Estimated by a model fitted to DFT

[surrogate HSE06] beta-Ga2O3, Hf on Ga's site next to Lu on Ga's site: binding energy evaluated at the conduction band's bottom = 0.07 eV
[surrogate HSE06] low quartz (SiO2), Ge_Si-Cu_i complex: binding energy (attraction positive) for Ge_Si(0) + Cu_i(+2) → Ge_Si–Cu_i(+2) = 0.04 eV